Surrogate-model predictions

Task: estimate the estimated r2SCAN+rVV10 result for Fm-3m Pd(110) on C2/m ZnV2O6(001) (remark: this method failed a lab check: work of separation).
Answer: ideal work of separation 1.1 J/m2

Q: What does estimated r2SCAN+rVV10 give for Pb₂ZrTiO₆ (100) (I4mm) [perovskite (110)] with a CoAl (110) (Pm-3m) overlayer (remark: this method failed a lab check: work of separation)?
A: The ideal work of separation is 1.8 J/m2.

Task: estimate the estimated r2SCAN+rVV10 result for the interface between Fe (110) and TaC (001) (remark: this method has passed no lab check, and failed one on pairs that react).
Answer: ideal work of separation 3.4 J/m2

Task: estimate the estimated r2SCAN+rVV10 result for RbCaF₃ (110) (Pm-3m) with a ZrO₂ (100) (P4₂/nmc) overlayer.
Answer: ideal work of separation 1.6 J/m2

Q: What does estimated r2SCAN+rVV10 give for NaCl (100) (Fm-3m) with a Fe₃Al (110) (Fm-3m) overlayer (remark: this method failed a lab check: work of separation)?
A: The ideal work of separation is 0.5 J/m2.

Q: What does estimated r2SCAN+rVV10 give for VB₂ (10-11) (P6/mmm) with an InTe (111) (Fm-3m) overlayer?
A: The ideal work of separation is 1.4 J/m2.

Task: estimate the estimated r2SCAN+rVV10 result for LaOF (001) (P4/nmm) with a Ca₄Al₆O₁₃ (100) (I-43m) overlayer.
Answer: ideal work of separation 0.8 J/m2

Task: estimate the estimated r2SCAN+rVV10 result for Fm-3m Pt(110) on P6/mmm ZrB2(10-11).
Answer: ideal work of separation 4.7 J/m2

Task: estimate the estimated r2SCAN+rVV10 result for La(111) on ZrN(110) (rock salt structure) (remark: this method has passed no lab check, and failed one on pairs that react).
Answer: ideal work of separation 2.9 J/m2

Q: What does estimated r2SCAN+rVV10 give for HoTe (100) (Fm-3m) with a Mo₂GaC (0001) (P6₃/mmc) overlayer?
A: The ideal work of separation is 2.5 J/m2.

Q: What does estimated r2SCAN+rVV10 give for SrV₂O₆ (100) (Pnma) with a GeTe (111) (Fm-3m) overlayer?
A: The ideal work of separation is 0.4 J/m2.

Q: What does estimated r2SCAN+rVV10 give for the interface between TiN (001) and B-terminated ScB₂ (11−21) (remark: this method has passed no lab check, and failed one on pairs that react)?
A: The ideal work of separation is 2 J/m2.